Surrogate-model predictions for possibly hypothetical materials (not simulated directly):

| Crystal | Space group | Theory | Young's modulus E [GPa] |
|---|---|---|---|
| HgGa2Ge2Si4Se2 | P-3m1 | ML-DFT-r2SCAN | 63 |
| As1 Br1 Hg3 S4 | P63mc | ML-r2SCAN+rVV10 | 34.9 |
| scandium palladium selenide (ScPdSe) | P4/nmm | ML-DFT-r2SCAN | 87 |
| barium aluminum hydride (BaAl2H) | P3m1 | ML-DFT-PBEsol | 71 |
| Br3 S1 Y4 | R-3m | ML-r2SCAN+rVV10 | 53 |
| nickel cobalt oxide (Ni3CoO4) | Cmmm | ML-r2SCAN+U | 255 |
| La8CoGa3 | P63mc | ML-DFT-r2SCAN | 38.8 |
| Co4 Ge3 O12 | I-43d | ML-DFT-PBEsol | 123 |